ML estimates

At the ML-r2SCAN level, SrLa2O4 (P6322) shows an elastic tensor component C$_{12}$ of 76 GPa.

At the ML-r2SCAN level, Sc2Au2P3 (C2/m) shows a width of the photon-energy range with hyperbolic dispersion of 0.000 eV.

At the ML-r2SCAN level, LaMn$_{2}$Mo$_{6}$ (Pnma) shows a magnitude of the spin polarization at the Fermi level of 0.2 %.

According to ML-r2SCAN, NbSbTa$_{2}$ (Ama2) has a Debye characteristic temperature of 336 K.